Q: What does ML-PBEsol give for the (111) surface plane of cubic Ga₃Pa intermetallic [#225]?
A: The work function is 4.06 eV.

Task: estimate the ML-r2SCAN result for amorphous 39.8TiO₂–17Al₂O₃–33.9HfO₂–9.4SrO (mol%) (remark: a learned potential made the glass).
Answer: static dielectric constant 17.3

Q: What does ML-r²SCAN+rVV10 with HSE06 band edges give for P4₂/mnm MgF₂(110) deposited on R-3m Ba₂NF(01-12), lattice match 2?
A: The valence offset (film less substrate) is -7.18 eV.

Task: estimate the ML-HSE06 result for monoclinic titanium tantalum oxide TiTa₂O₆ [#12].
Answer: estimated band gap 0.50 eV

Q: What does ML-r2SCAN give for orthorhombic lanthanum nickel platinum sulfide La₄Ni₂Pt₂S₉ [#65]?
A: The plasma frequency is 1.70 eV.

Task: estimate the ML-r2SCAN result for hexagonal calcium nickel silicide CaNi₂Si₃ [#189].
Answer: shear modulus 69 GPa

Q: What does ML-DD-RSH-CAM with spin-orbit coupling give for monoclinic Rb₂InGe₂Si₂H₁₀ [#12]?
A: The estimated band gap is 3.52 eV.

Task: estimate the ML-r²SCAN+rVV10 result for TiN(001) in contact with SrMoO₃(110) (cubic perovskite type) (remark: this method failed a lab check).
Answer: work of separation 1.71 J/m²

Task: estimate the ML-r²SCAN+rVV10 result for the (110) surface plane of chalcopyrite LiAlTe₂.
Answer: ionization energy 5.90 eV

Q: What does ML-r²SCAN+rVV10 give for Cu in dilute solid solution in rhombohedral Sb [#166]?
A: The heat of solution from its element is 1.14 eV.

Q: What does ML-r2SCAN give for the (110) surface plane of tetragonal Mg₁₂As₄P₂O₂₇ [#121]?
A: The ionization energy is 6.30 eV.

Q: What does ML-r2SCAN give for amorphous 72SiO₂–23MgO–5ZrO₂ (mol%) (remark: a learned potential made the glass)?
A: The static dielectric constant is 5.61.